crystal; space group; case; method; remark; transition level ε(1+/0) measured from the VBM [eV]
Ba5Se4S; Immm, No. 71; nitrogen substituting for selenium; ML-r2SCAN+rVV10 with HSE06 band edges; further charges may be stable; 0.79
Li2CN2; I4/mmm, No. 139; nitrogen-on-lithium antisite defect; ML-HSE06 hybrid DFT; further charges may be stable; 1.75
zinc fluoride (ZnF2); P42/mnm, No. 136; oxygen substituting for fluorine; ML-HSE06 hybrid DFT; further charges may be stable; 0.26
BaY2Si2O7F2; P-1, No. 2; vanadium substituting for yttrium; ML-r2SCAN with HSE06 band edges; further charges may be stable; 2.26
lithium magnesium zinc oxide (Li2Mg30Zn8O39); P21, No. 4; oxygen monovacancy; ML-DD-RSH-CAM; further charges may be stable; 4.10
BaSi7As10; P1, No. 1; silicon self-interstitial; ML-HSE06 hybrid DFT; further charges may be stable; 1.05
Mg6SeS5; C2/m; As on Se's site; ML-r2SCAN with HSE06 band edges; further charges may be stable; 0.76
Sr2GeTe4; Pmmm, No. 47; germanium monovacancy; ML-r2SCAN+rVV10 with HSE06 band edges; further charges may be stable; 0.56
GeIrSe; P21, No. 4; iodine substituting for selenium; ML-r2SCAN with HSE06 band edges; further charges may be stable; 0.96
magnesium cadmium selenide (MgCdSe2); R3m, No. 160; barium substituting for cadmium; ML-HSE06 hybrid DFT; further charges may be stable; 0.12
LaAs2; P21/c; C on As's site; ML-r2SCAN+rVV10 with HSE06 band edges; further charges may be stable; 0.14
zinc antimonide (ZnSb2); P43212, No. 96; antimony monovacancy; ML-HSE06 hybrid DFT; further charges may be stable; 0.40